compound & symmetry & method & result \\
\hline
NbTa11(001) surface & Cmmm & an ML model of the study of adsorption in HSE06+D4 (starting from r²SCAN+rVV10's structures) & CO adsorption energy (HSE06+D4) -3.30 eV \\
Ba3NPt(20-1) surface & P21/m & ML-RPBE & RPBE ΔE_ads(*H) -0.59 eV \\
FeGePd(210) surface & Pnma & ML-r2SCAN & meta-GGA (r2SCAN) adsorption energy for *C 2.89 eV \\
Ge7Mn2Th3(041) surface & Cmmm & ML-RPBE & CH3 adsorption energy (RPBE) 0.53 eV \\